{"formula": "Ca2ZrO4", "sg": "Pbca", "case": "(100) surface, from the bulk band edges", "xc": "ML-DFT-r2SCAN", "VBM depth below vacuum [eV]": 5.86}
{"formula": "Tc2O5F4 (100)", "sg": "P21/c, No. 14", "case": "from the bulk band edges", "xc": "ML-DFT-HSE06", "VBM depth below vacuum [eV]": 9.98}
{"formula": "CoTlPO4 (011)", "sg": "P-1, No. 2", "case": "from the bulk band edges", "xc": "ML-DFT-HSE06", "VBM depth below vacuum [eV]": 6.42}
{"formula": "MnSbO4 (110)", "sg": "Cmmm, No. 65", "case": "from the bulk band edges", "xc": "ML-DFT-HSE06", "VBM depth below vacuum [eV]": 8.11}
{"formula": "CoFe3S2O12 (10-11)", "sg": "P-3m1, No. 164", "case": "from the bulk band edges", "xc": "ML-DFT-HSE06", "VBM depth below vacuum [eV]": 9.13}
{"formula": "Mn2ZnO3 (001)", "sg": "C2/m, No. 12", "case": "from the bulk band edges", "xc": "ML-DFT-r2SCAN", "VBM depth below vacuum [eV]": 4.26}
{"formula": "BeCdSe2 (120)", "sg": "Pmc21, No. 26", "case": "from the bulk band edges", "xc": "ML-DFT-HSE06", "VBM depth below vacuum [eV]": 6.11}
{"formula": "Al5O9Sc (110)", "sg": "Cmc21, No. 36", "case": "from the bulk band edges", "xc": "ML-DFT-HSE06", "VBM depth below vacuum [eV]": 8.36}
{"formula": "Al2GaSI5 (11-1)", "sg": "P-1, No. 2", "case": "from the bulk band edges", "xc": "ML-DFT-r2SCAN", "VBM depth below vacuum [eV]": 6.27}
{"formula": "Ru11HIO47 (010)", "sg": "P1, No. 1", "case": "from the bulk band edges", "xc": "ML-DFT-r2SCAN", "VBM depth below vacuum [eV]": 8.12}
{"formula": "C5H5SnN5O3 (001)", "sg": "P-1, No. 2", "case": "from the bulk band edges", "xc": "ML-r2SCAN+rVV10", "VBM depth below vacuum [eV]": 6.29}
{"formula": "MnMg2Ca2Ge2F15 (10-12)", "sg": "P-31c, No. 163", "case": "from the bulk band edges", "xc": "ML-r2SCAN+U", "VBM depth below vacuum [eV]": 6.45}
{"formula": "Zr7Cu2O16 (133)", "sg": "Fddd, No. 70", "case": "from the bulk band edges", "xc": "ML-DFT-HSE06", "VBM depth below vacuum [eV]": 7.33}
{"formula": "YbFr3F6 (10-11)", "sg": "R-3m, No. 166", "case": "from the bulk band edges", "xc": "ML-DFT-HSE06", "VBM depth below vacuum [eV]": 6.46}
{"formula": "MgTlCl3 (111)", "sg": "Pm-3m, No. 221", "case": "from the bulk band edges", "xc": "ML-DFT-HSE06", "VBM depth below vacuum [eV]": 7.76}
{"formula": "SOI2 (011)", "sg": "P21, No. 4", "case": "from the bulk band edges", "xc": "ML-DFT-HSE06", "VBM depth below vacuum [eV]": 6.53}
{"formula": "NpB2O6 (001)", "sg": "C2, No. 5", "case": "from the bulk band edges", "xc": "ML-DFT-HSE06", "VBM depth below vacuum [eV]": 8.97}
{"formula": "Rb2Ag3Cl5", "sg": "C2/m", "case": "(110) surface, from the bulk band edges", "xc": "ML-r2SCAN+rVV10", "VBM depth below vacuum [eV]": 5.68}
{"formula": "Mg4TeO2S", "sg": "P-4m2", "case": "(114) surface, from the bulk band edges", "xc": "ML-DFT-HSE06", "VBM depth below vacuum [eV]": 5.11}
{"formula": "Fr2CeCl6", "sg": "P-3m1", "case": "(01-11) surface, from the bulk band edges", "xc": "ML-DFT-HSE06", "VBM depth below vacuum [eV]": 8.23}
{"formula": "AuBO3 (100)", "sg": "P21/c, No. 14", "case": "from the bulk band edges", "xc": "ML-DFT-HSE06", "VBM depth below vacuum [eV]": 8.10}
{"formula": "AlPS4 (001)", "sg": "C2/m, No. 12", "case": "from the bulk band edges", "xc": "ML-DFT-HSE06", "VBM depth below vacuum [eV]": 6.91}
{"formula": "CuGaGeTe3 (001)", "sg": "P212121, No. 19", "case": "from the bulk band edges", "xc": "ML-DFT-r2SCAN", "VBM depth below vacuum [eV]": 4.73}
{"formula": "C22H14 (001)", "sg": "P21, No. 4", "case": "from the bulk band edges", "xc": "ML-DFT-r2SCAN", "VBM depth below vacuum [eV]": 4.77}
{"formula": "Sr3InCl3F6", "sg": "P63/m", "case": "(10-10) surface, from the bulk band edges", "xc": "ML-DFT-HSE06", "VBM depth below vacuum [eV]": 8.46}
{"formula": "Ni2SiO4", "sg": "Fd-3m", "case": "(110) surface, from the bulk band edges", "xc": "ML-DFT-r2SCAN", "VBM depth below vacuum [eV]": 7.10}
{"formula": "MgK3Br5 (101)", "sg": "I4/mcm, No. 140", "case": "from the bulk band edges", "xc": "ML-r2SCAN+U+rVV10", "VBM depth below vacuum [eV]": 6.60}
{"formula": "Ga8Ge3BiTe8 (001)", "sg": "P-1, No. 2", "case": "from the bulk band edges", "xc": "ML-DFT-HSE06", "VBM depth below vacuum [eV]": 4.84}
{"formula": "NiBa3Sb2O9 (010)", "sg": "Pc, No. 7", "case": "from the bulk band edges", "xc": "ML-DFT-HSE06", "VBM depth below vacuum [eV]": 6.77}
{"formula": "Cu8GdLiAs8O12F20 (10-1)", "sg": "C2, No. 5", "case": "from the bulk band edges", "xc": "ML-DFT-r2SCAN", "VBM depth below vacuum [eV]": 6.25}
{"formula": "Nb2TaRbO8 (110)", "sg": "C2/c, No. 15", "case": "from the bulk band edges", "xc": "ML-r2SCAN+rVV10", "VBM depth below vacuum [eV]": 7.37}
{"formula": "PuF3", "sg": "P63/m", "case": "(10-10) surface, from the bulk band edges", "xc": "ML-DFT-r2SCAN", "VBM depth below vacuum [eV]": 5.02}